Estimated by a model fitted to DFT

## CuAu-I ordered InGaAs2 [P-4m2], Sc on Ga's site next to Sr on In's site, an ordered alloy
estimated DFT-HSE06 results
pair binding energy (positive means attraction) for Sc$_\text{Ga}^{×}$ + Sr$_\text{In}$′ ⇌ (Sc$_\text{Ga}$-Sr$_\text{In}$)′: -0.08 eV

## rutile GeO$_2$ [P4$_2$/mnm], Sr–In defect pair (Sr$_\text{Ge}$–In$_\text{Ge}$)
ML-estimated DFT-HSE06 results
pair binding energy (positive means attraction) for Fermi energy at the valence band edge: 0.64 eV

## α-Al$_2$O$_3$, S–N defect pair (S$_\text{O}$–N$_\text{O}$)
ML-predicted DFT-HSE06 results
pair binding energy (positive means attraction) for N$_\text{O}$′ + S$_\text{O}^{×}$ ⇌ (N$_\text{O}$-S$_\text{O}$)′: 0.03 eV

## diamond cubic Si [Fd-3m], interstitial F next to interstitial K
estimated DFT-HSE06 results
pair binding energy (positive means attraction) for neutral defects: 1.54 eV

## cubic diamond (C), Sc–Ga defect pair (Sc$_\text{C}$–Ga$_\text{C}$)
ML-predicted DFT-HSE06 results
pair binding energy (positive means attraction) for Ga$_\text{C}^{×}$ + Sc$_\text{C}^{×}$ ⇌ (Ga$_\text{C}$-Sc$_\text{C}$)$^{×}$: 3.83 eV

## hexagonal GaN, Zn–Lu defect pair (Zn$_\text{Ga}$–Lu$_\text{Ga}$)
ML-DFT-HSE06 results
pair binding energy (positive means attraction) for Fermi energy at the conduction band edge: 0.05 eV

## alpha-quartz SiO$_2$, K–Nb defect pair (K$_\text{i}$–Nb$_\text{Si}$)
ML-estimated DFT-HSE06 results
pair binding energy (positive means attraction) for Nb$_\text{Si}^{×}$ + K$_\text{i}$′ ⇌ (Nb$_\text{Si}$-K$_\text{i}$)′: 1.45 eV

## monoclinic ZrO2 [P21/c], Ba on Zr's site next to Na on Zr's site
ML-estimated DFT-HSE06 results
pair binding energy (positive means attraction) for neutral defects: 2.39 eV

## cubic CdTe, O–Be defect pair (O$_\text{i}$–Be$_\text{Cd}$)
estimated DFT-HSE06 results
pair binding energy (positive means attraction) for Be$_\text{Cd}^{×}$ + O$_\text{i}^{×}$ ⇌ (Be$_\text{Cd}$-O$_\text{i}$)$^{×}$: 0.34 eV

## ordered Hf$_{0.5}$Zr$_{0.5}$O$_2$ [Pc], Re–C defect pair (Re$_\text{Zr}$–C$_\text{O}$), ordered mixed crystal
ML-DFT-HSE06 results
pair binding energy (positive means attraction) for C$_\text{O}^{••••}$ + Re$_\text{Zr}^{•}$ ⇌ (C$_\text{O}$-Re$_\text{Zr}$)$^{•••••}$: 0.38 eV

## rutile SnO$_2$, Br–Al defect pair (Br$_\text{O}$–Al$_\text{Sn}$)
ML-DFT-HSE06 results
pair binding energy (positive means attraction) for Al$_\text{Sn}^{•}$ + Br$_\text{O}^{•}$ ⇌ (Al$_\text{Sn}$-Br$_\text{O}$)$^{••}$: 1.51 eV

## InGaZnO$_4$ [P2/m], Sc–K defect pair (Sc$_\text{Zn}$–K$_\text{In}$), ordered mixed crystal
ML-DFT-HSE06 results
pair binding energy (positive means attraction) for K$_\text{In}$′′ + Sc$_\text{Zn}^{•}$ ⇌ (K$_\text{In}$-Sc$_\text{Zn}$)′: 0.65 eV

## 3C-GaP, Ta–Ge defect pair (Ta$_\text{Ga}$–Ge$_\text{Ga}$)
ML-estimated DFT-HSE06 results
pair binding energy (positive means attraction) for neutral defects: 0.41 eV

## cubic Sc$_2$O$_3$, interstitial vanadium atom paired with Al incorporated on the Sc sublattice
ML-predicted DFT-HSE06 results
pair binding energy (positive means attraction) for Al$_\text{Sc}^{×}$ + vanadium$_\text{i}^{•}$ ⇌ (Al$_\text{Sc}$-vanadium$_\text{i}$)$^{•}$: 0.61 eV

## 4H-SiC, O–Ge defect pair (O$_\text{Si}$–Ge$_\text{Si}$)
surrogate DFT-HSE06 results
pair binding energy (positive means attraction) for Ge$_\text{Si}^{×}$ + O$_\text{Si}^{•}$ ⇌ (Ge$_\text{Si}$-O$_\text{Si}$)$^{•}$: 0.15 eV

## bromellite (BeO), Cu–vacancy defect pair (Cu$_\text{i}$–V$_\text{O}$)
ML-estimated DFT-HSE06 results
pair binding energy (positive means attraction) for V$_\text{O}^{••}$ + Cu$_\text{i}^{••}$ ⇌ (V$_\text{O}$-Cu$_\text{i}$)$^{••••}$: -2.03 eV